{"formula": "Ru3Te4", "sg": "Fmmm", "xc": "ML-r²SCAN", "12 component of the elastic stiffness tensor in Voigt notation [GPa]": 55}
{"formula": "Pb(SCeN)₂", "sg": "C2/c, #15", "xc": "ML-r²SCAN with spin–orbit coupling", "spin splitting Δ_CB [meV]": 0.0}